Values estimated by a neural network for real and hypothetical materials (not calculations)

| compound | symmetry | case | theory | remark | result |
|---|---|---|---|---|---|
| Ag3MnO6 | P1 | - | ML-r2SCAN+U | - | shear modulus 30.9 GPa |
| Co3 Mn1 Na3 O8 | No. 166 | - | ML-r2SCAN+U and HSE06 | - | static permittivity 8.4 |
| Al1 Nb1 Ni9 Si1 | No. 186 | - | ML-DFT-r2SCAN | - | energy of formation -0.38 eV per atom |
| tetragonal double perovskite Sr2GaSbO6 | - | Mg replacing Ga (Mg_{Ga}) | ML-r2SCAN with HSE06 band edges | further charges may be stable | transition level above valence band (0/-1) 0.64 eV |
| Na2 S3 Si1 | No. 14 | - | ML-r2SCAN and HSE06 | - | electronic permittivity 3.60 |
| Au3 Ba1 Ga1 S4 | No. 142 | - | ML-HSEsol | - | electronic permittivity 6.04 |
| B12 Ni3 Ru1 V4 | No. 63 | - | ML-DFT-r2SCAN | - | bulk modulus 291 GPa |
| ZnSn3F9 | Cc | - | ML-r2SCAN+U | - | mean electron mass 3.6 electron masses |